Approximate values from a learned model for known or invented materials (not calculations)

We ran ML-r²SCAN on In2YZrC in No. 123 and found that its absorption of a small sphere in water (400 to 700 nm) is 12.6 μm²/μm³. We ran ML-r²SCAN on Ta2Nb8Si2C5 in No. 63 and found that its cohesive energy with spin-orbit coupling is 7.34 eV/atom.